Learned estimates of DFT results for materials that may not exist:

We ran ML-r2SCAN with HSE06 band edges on a V(Sb) center in Na4Sb3NbO12 in P42/mcm (in the growth that favours it most) (remark: further charges may be stable) and found that its formation energy with Fermi level at valence band top (charge -1) is 9.29 eV.

When P on O's site in Ag3BO3 in P21/c (in the growth that favours it most) is calculated with ML-r2SCAN with HSE06 band edges (remark: further charges may be stable), the formation energy with Fermi level at valence band top (charge -1) is 6.18 eV.